About these data: all values are estimated by a machine-learned model of the named method and are neither calculated nor measured. Some random noise has been added.

The estimated r2SCAN meta-GGA solute segregation energy (energy with the dopant at its preferred interface site less that with it in the semiconductor) for the W_i defect at the interface of CaGe (CrB type) on Si(100) (remark: an idealized interface) is -1.15 eV.
The estimated HSE06 hybrid DFT prediction for the E_bind (positive means attraction) for neutral defects of the Cr interstitial paired with the W interstitial (Crᵢ–Wᵢ) in Ge (germanium) is 1.8 eV.
In this work, the pair binding energy (neutral pair from neutral constituents, > 0 is attractive) for Al on Ge's site next to interstitial Cl in diamond-cubic Ge (Fd-3m) at the estimated HSE06 hybrid DFT level is 1.15 eV.
Entry for a Ba–Fe defect pair (Ba_Ge–Fe_Ge) in Ge: estimated HSE06 hybrid DFT complex binding energy (positive = bound) for neutral defects = 1.53 eV.
Next is the Mn interstitial bound to a vacancy with two Zn on neighbouring lattice sites in diamond-cubic Ge (Fd-3m), where estimated HSE06 hybrid DFT puts the trap binding energy (last interstitial only, all species neutral, positive if trapped) at 2.19 eV.
Turning to a film of Al(001) on C40-structured TaSi2(11-21) with H impurities at 1.0e15 cm⁻² at the interface (remark: this method has passed no lab check, and failed one on pairs that react), the estimated r2SCAN+rVV10 interfacial work of separation amounts to 1.3 J m-2.
With the estimated HSE06 hybrid DFT functional, the binding energy (neutral defects, positive means attraction) for the Nb–Se complex (Nbᵢ–Se_S) in zinc-blende ZnS (F4̄3m) works out to 0.64 eV.
